Estimates from a network trained on simulations (not calculations)

| Formula | Space group | Theory | in-plane electron effective mass m*ab [m₀] |
|---|---|---|---|
| Li2InGaO4 | I-4, no. 82 | ML-r2SCAN+rVV10 | 0.39 |
| RaGeN2 | P63/mmc | ML-r2SCAN | 0.249 |
| Rb4P2O7 | P6_3/mmc, no. 194 | ML-r2SCAN | 0.57 |
| NaCs2YAs2 | P-3m1, no. 164 | ML-r2SCAN | 0.61 |
| K7BaGd2B15O30 | P3_121, no. 152 | ML-r2SCAN | 0.87 |
| BaSr2ZnSe4 | P6_3/mmc, no. 194 | ML-r2SCAN+rVV10 | 0.39 |
| Na2U2TiO8F2 | I4_1/amd, no. 141 | ML-r2SCAN | 17.5 |
| MgSrTe2 | R-3m, no. 166 | ML-r2SCAN+rVV10 | 0.35 |